Machine-learning estimates, not calculations

Gd₂BiO₂ (101) [I4/mmm] covered by Fe₃Si (111) [Fm3̄m] was studied in surrogate r2SCAN+rVV10, where its work of separation equals 2.44 J/m².
Within surrogate r2SCAN+rVV10, NaLuS₂ (0001) [R3̄m] covered by NiB (111) [Cmcm] (remark: this method failed a lab check: work of separation) is found to have a work of separation of 0.55 J/m².
MgPd (111) [Pm3̄m] covered by ScGe₂ (021) [Cmcm] was studied in surrogate r2SCAN+rVV10, where its work of separation equals 2.89 J/m².
Cu (110) [Fm3̄m] covered by LaZn (100) [Pm3̄m] was studied in surrogate r2SCAN+rVV10, where its work of separation equals 3.21 J/m².
Within surrogate r2SCAN+rVV10, MoC (101̄0) [P6̄m2] covered by YB₄ (001) [P4/mbm] is found to have a work of separation of 3.33 J/m².
Within surrogate r2SCAN+rVV10, Zr₂Si (211) [I4/mcm] covered by V (110) [Im3̄m] is found to have a work of separation of 3.97 J/m².
CuBS₂ (110) [I4̄2d] covered by Ti (101̄1) [P6₃/mmc] was studied in surrogate r2SCAN+rVV10 (remark: this method failed a lab check: work of separation), where its work of separation equals 3.2 J/m².
Bi (0001) bonded to Ti-ended Ti₂SnC (0001) was studied in surrogate r2SCAN+rVV10 (remark: this method has passed no lab check, and failed one on pairs that react), where its work of separation equals 1.83 J/m².
Within surrogate r2SCAN+rVV10, Pbcn V2C(110) on Pm-3n Nb3Au(100) is found to have a work of separation of 4.74 J/m².
P-43m Cu3NbSe4(110) on Pmc21 InGaN2(100) [wurtzite (11-20)] was studied in surrogate r2SCAN+rVV10, where its work of separation equals 0.98 J/m².
CoB (001) [Pnma] covered by WN (101̄0) [P6̄m2] was studied in surrogate r2SCAN+rVV10, where its work of separation equals 2.41 J/m².
R-3m HgIn(10-14) on Cmcm LaRh(001) was studied in surrogate r2SCAN+rVV10, where its work of separation equals 2.19 J/m².
Ar (111) [Fm3̄m] covered by IrO₂ (100) [P4₂/mnm] was studied in surrogate r2SCAN+rVV10 (remark: this method failed a lab check: work of separation), where its work of separation equals 0.24 J/m².
Bi₁₂GeO₂₀ (100) [I23] covered by AgTaF₆ (001) [P4₂/mcm] was studied in surrogate r2SCAN+rVV10, where its work of separation equals 0.72 J/m².
Within surrogate r2SCAN+rVV10, P42/mnm IrO2(110) on P6/mmm TiB2(10-12) is found to have a work of separation of 5.57 J/m².
Within surrogate r2SCAN+rVV10, SmSI (0001) [R3̄m] covered by Ni₃S₂ (101̄1) [R32] (remark: this method failed a lab check: work of separation) is found to have a work of separation of 0.33 J/m².